Estimates, from a fitted model

For each compound: ML-estimated Debye temperature θ_D [kelvin]; ML-estimated ΔH_f [eV/atom]; ML-estimated volume per atom [Å³]
Ba0.6Ca1.4NiWO6 is 445 -2.6 12.06
Co3Ni2Se4 is 284 -0.33 15.63
Ca0.95Yb0.05Ge3 is 322 -0.36 20.9
LaPd2P1.65Ge0.35 is 296 -1.0 17.79
SnK3Se3 (P2_1/c) is 168 -1.2 33.4
GaCo2Tm2 is 269 -0.47 18.04
Co2ZrGe2 is 421 -0.57 14.56
W3Bi7 (Im-3m) is 160 0.26 25.3
CdFeCu3 is 286 0.07 13.61
Cu2Ir is 347 0.05 12.65
NdCo4Se12 is 306 -0.56 19.51
Ba0.58Sr0.42Pb3 is 128 -0.45 32.2
DyBeOP is 476 -2.3 14.49
Cu4Ho3O4 is 338 -2.1 13.77
W0.1896Mo0.7584Al0.954Si1.098 is 551 -0.42 14.15
Mn0.76SiPd1.24 (P-62m) is 306 -0.54 14.13